Approximate values: calculated results with some random noise added.

In the approximate HSE06 with spin–orbit coupling description of the GaAs/Ge1−xSnx (x = 0.0625) interface, coherently strained to (110)-oriented GaAs, the band offset VBM(first layer) − VBM(second layer) is about -0.5 eV.
The entry for the interface between Ta3La and a-HfSiO4 (remark: a learned potential made the glass) records the approximate r2SCAN meta-GGA W_sep (unrelaxed) as about 1.89 J m⁻².
If you need the E(0/-1) - E_VBM for the silicon–vacancy complex (Si(In)–V(In)) in CuAu-type InGaAs2 (alloy with ordered site occupancy), approximate HSE06 hybrid DFT gives 0.14 eV.
Going by approximate r2SCAN meta-GGA, the change in the band offsets of In0.5Al0.5P relative to In0.5Ga0.5P for H_i at the In0.5Al0.5P/In0.5Ga0.5P(001) heterointerface (1.55×10¹⁴/cm²) should be about -0.03 eV.
